ML-HSE06+SOC predicts that InAs0.9375P0.0625/AlAs0.25Sb0.75 on InAs0.375P0.625(001) (remark: this method failed a lab check) has a CBO (AlAs0.25Sb0.75 relative to InAs0.9375P0.0625) of 1.15 eV.
ML-HSE06+SOC predicts that the junction between In0.875Al0.125As0.3125P0.6875 and AlP on GaAs(001) (remark: this method failed a lab check) has a CBO (AlP relative to In0.875Al0.125As0.3125P0.6875) of -0.15 eV.
ML-HSE06+SOC predicts that the junction between AlAs0.625Sb0.375 and In0.0625Al0.9375As0.125Sb0.875 on GaAs(110) (remark: this method failed a lab check) has a CBO (In0.0625Al0.9375As0.125Sb0.875 relative to AlAs0.625Sb0.375) of -0.07 eV.
ML-HSE06+SOC gives the junction between In0.1875Ga0.8125As0.3125Sb0.6875 and Al0.0625Ga0.9375As0.4375Sb0.5625 on GaAs(001) (remark: this method failed a lab check) a CBO (Al0.0625Ga0.9375As0.4375Sb0.5625 relative to In0.1875Ga0.8125As0.3125Sb0.6875) of 0.17 eV.
ML-HSE06+SOC predicts that the junction between In0.75Ga0.25As and In0.1875Al0.8125As0.6875Sb0.3125 on Ga0.875Al0.125P(001) (remark: this method failed a lab check) has a CBO (In0.1875Al0.8125As0.6875Sb0.3125 relative to In0.75Ga0.25As) of 0.26 eV.
ML-HSE06+SOC gives the junction between Al0.9375Ga0.0625P0.75Sb0.25 and Al0.5Ga0.5P on Zn0.8125Cd0.1875S(110) (remark: this method failed a lab check) a CBO (Al0.5Ga0.5P relative to Al0.9375Ga0.0625P0.75Sb0.25) of 0.39 eV.
ML-HSE06+SOC gives the junction between AlAs and In0.25Ga0.75As0.0625P0.9375 on InP(110) (remark: this method failed a lab check) a CBO (In0.25Ga0.75As0.0625P0.9375 relative to AlAs) of -0.44 eV.
ML-HSE06+SOC gives the junction between AlP0.6875Sb0.3125 and AlP0.75Sb0.25 on GaAs(110) (remark: this method failed a lab check) a CBO (AlP0.75Sb0.25 relative to AlP0.6875Sb0.3125) of 0.01 eV.